Crystal & Space group & System & Theory & Remark & ΔE$_{f}$(q = +1) with the Fermi energy at the VBM [eV] \\
\hline
PbLa$_{2}$S$_{4}$ & Fd-3m, no. 227 & Ho dopant on a La site (HoLa), in the growth limit that most favours this defect & ML-r2SCAN+rVV10 with HSE06 band edges & further charges may be stable & 0.04 \\